Values estimated by a neural network (not simulated directly).

Formula & Symmetry & Functional & Remark & Result \\
\hline
interface between amorphous Si$_{0.9}$Ga$_{0.1}$O$_{1.67}$N$_{0.19}$ and gallium nitride & - & ML-r2SCAN with hybrid band edges & a learned potential made the glass; this method failed a lab check & electron barrier 3.42 eV \\
interface of In$_{x}$Ga$_{1-x}$N (x = 0.25) with In$_{0.0625}$Al$_{0.3125}$Ga$_{0.625}$N on GaN(0001) & - & ML-HSE06 + SOC & this method failed a lab check & hole barrier from the first layer into the second 0.42 eV \\
NdSiScO5 & P31 & ML-r²SCAN & - & mean lattice thermal conductivity with one isotope of each element at 300 K by the Boltzmann equation in r2SCAN 2.89 W/(m K) \\
Bi$_{16}$Sn$_{7}$InMoZn$_{7}$ & P1, no. 1 & ML-HSE & - & estimated band gap 0.00 eV \\